Within ML-r2SCAN meta-GGA, a dilute solid solution of silicon in Al (space group Fm-3m, no. 225) is found to have a solution energy relative to the elemental solute of 0.7 eV. crystalline Y3AgN4/a-HfO2, interfacial oxygen 4.5 nm⁻² was studied in ML-r2SCAN meta-GGA (remark: a learned potential made the glass), where its unrelaxed work of adhesion equals 3.5 J/m². Within ML-HSE06 hybrid DFT, the (010) CdReO4Br·2H2O surface (space group Cmcm, no. 63) (from the bulk band edges) is found to have an ionization potential of 7.8 eV. NaAlVF6 (space group I222, no. 23) was studied in ML-r2SCAN+U, where its ΔHf equals -3.4 eV atom⁻¹. A gallium-for-beryllium substitution in Be2CdTe3 (space group Cc, no. 9) was studied in ML-HSE06 hybrid DFT (remark: further charges may be stable), where its donor level (+1/0) above Ev equals 1.9 eV. Within ML-HSE06 hybrid DFT, PbCdGeO5 (space group P21) is found to have an estimated band gap of 1.9 eV. Within ML-r2SCAN meta-GGA, Bi6SnO12 (space group C2, no. 5) is found to have an estimated band gap of 1.1 eV. RaCr2PO6 (space group Cmcm) was studied in ML-r2SCAN+U, where its estimated band gap equals 1.5 eV.